# Properties predicted by machine learning for materials that may not exist (not simulated directly)

[ML-DFT-r2SCAN] YCuF3 (space group R-3c): ab-plane hole mass = 5.7 m0
[ML-DFT-r2SCAN] KLi(NH2)2 (space group I4/m): ab-plane hole mass = 7.8 m0
[ML-r²SCAN+rVV10] Pb9Bi4S15 (space group R3m): ab-plane hole mass = 0.76 m0
[ML-r²SCAN+U] WFe2AsO6 (space group R3): ab-plane hole mass = 6.3 m0